β-Al0.25In0.5Ga1.25O3/β-AlIn0.5Ga0.5O3 heterojunction grown on β-Al0.75In0.5Ga0.75O3(010)
functional: an ML model of a dielectric-dependent hybrid + SOC
remark: this method failed a lab check
valence-band edge of the first layer above that of the second layer: 0.2 eV

Y7Er8Al16BiO48 [P2/m, #10]
functional: ML-r2SCAN meta-GGA
E_form: -3.6 eV per atom

CoPdZn2 [I4/mmm, #139]
functional: ML-r2SCAN meta-GGA
bulk modulus B: 149 GPa

C12H10Cl2N2O4Pt [P-1, #2]
functional: ML-r2SCAN+rVV10
hole mass: 8 m_0

Sc3AlC [Pm-3m]
functional: ML-r2SCAN meta-GGA
modulus of rigidity (G): 95 GPa

Rb2PbTiO4 [R3m, #160], Ti/Pb site exchange, charge: 0
functional: ML-r2SCAN meta-GGA
total energy change on exchanging the positions of two nearby atoms: 2.6 eV

IrNb3S8 [C2/c]
functional: ML-r2SCAN+rVV10
modulus of rigidity (G): 27 GPa

Ca2RhH6 [Fm-3m, #225], (311) slab
functional: ML-r2SCAN meta-GGA
specific surface energy: 0.7 J m⁻²

a-Se0.49Sb0.24As0.18S0.09
functional: ML-r2SCAN with HSE06's shift
remark: a learned potential made the glass; this method failed a lab check
estimated Eg (Tauc): 1.4 eV

Er2MgSe4 spinel, Co_Mg center
functional: ML-r2SCAN+rVV10 with HSE06 band edges
remark: further charges may be stable; 4f levels left out
(0/1+) level relative to the valence band maximum: 0.2 eV

TaVIr2Rh2 [I41/amd]
functional: ML-r2SCAN meta-GGA
modulus of rigidity (G): 144 GPa

C26H6F4N4O4 [P-1, #2]
functional: ML-r2SCAN+rVV10
hole mass: 4 m_0

CoMnSe2 [Pmm2, #25]
functional: ML-r2SCAN meta-GGA
clamped-ion dielectric permittivity ε(∞): 8

a-Hf0.77Zr0.16Al0.07O1.96
functional: ML-r2SCAN with HSE06's shift
remark: a learned potential made the glass; this method failed a lab check
estimated Eg (Tauc): 5.4 eV

a-Hf0.54Si0.3Ta0.08Mg0.08O1.96
functional: ML-r2SCAN+rVV10
remark: a learned potential made the glass
gravimetric density: 6.7 g/cm3

CoCuSn4 [P-62m, #189], (11-21) slab
functional: ML-r2SCAN meta-GGA
vacuum work function: 4.3 eV